Estimates for ideal, clean interfaces

Compound; Theory; Remark; Work of interfacial separation [J/m^2]
RuTe2(111) covered by cubic C(111); ML-estimated r2SCAN+rVV10; -; 2.2
Cmcm YSi(010) on P21/m HfSe3(001); ML-estimated r2SCAN+rVV10; this method failed a lab check: work of separation; 2
I4/mcm Hf2Ge(112) on Im-3m Mo(100); ML-estimated r2SCAN+rVV10; -; 4.6
AuSn4(001) covered by SrGa4(112); ML-estimated r2SCAN+rVV10; -; 1.1
MgSiN2(100) covered by Ru(10-11); ML-estimated r2SCAN+rVV10; this method failed a lab check: work of separation; 2.8
TlSbTe2(0001) covered by Co2AlSi2(0001); ML-estimated r2SCAN+rVV10; this method failed a lab check: work of separation; 0.5
LuNiSb(100) covered by CrO2(100); ML-estimated r2SCAN+rVV10; this method failed a lab check: work of separation; 2.6
CdTe(100) covered by NdPt2(111); ML-estimated r2SCAN+rVV10; this method failed a lab check: work of separation; 1.8